Approximate values: calculated results with some random noise added.

Note on Mg migration by the vacancy mechanism in TiO2 (P42/mnm, rutile, on Ti's site, paired with a vacancy of Ti, charge -6) (remark: 1 of the search's elastic bands or relaxations gave no result, which could hide a lower path; The guest and the vacancy have formal charges of one sign, so they may repel, and be kept together only by the definition): energy of the highest-lying transition state in which the impurity atom moves with approximate HSE06 is about 1.57 eV.
Using approximate r2SCAN, we find that the energy of the highest-lying transition state in which the impurity atom moves for Vac_Ru-mediated Mn_Ru diffusion in hcp Ru (P6_3/mmc) is about 1.42 eV.
Approximate r2SCAN | As migration by the vacancy mechanism in AlN (P63mc, wurtzite, on N's site, paired with a vacancy of N, charge +1) | energy of the highest-lying transition state in which the impurity atom moves | about 3.44 eV
This section concerns Vac_C-mediated Sn_C diffusion in diamond-cubic C (Fd-3m, doubly negative) (remark: r2SCAN's barrier changed by -0.90 eV from the smaller supercell to the larger, so it may not be converged in the cell's size), whose energy of the highest-lying transition state in which the impurity atom moves in approximate r2SCAN is about 10.23 eV.
Question: For Vac_Ca-mediated Cu_Ca diffusion in fluorite-type CaF2 (Fm-3m, doubly negative, unpaired electrons: 1), what is the energy of the highest-lying transition state in which the impurity atom moves in approximate HSE06? Answer: about 1.17 eV.
In the case of Vac_Y-mediated In_Y diffusion in rhombohedral YOF (R-3m, triply negative), the energy of the highest-lying transition state in which the impurity atom moves from approximate r2SCAN is about 1.60 eV.
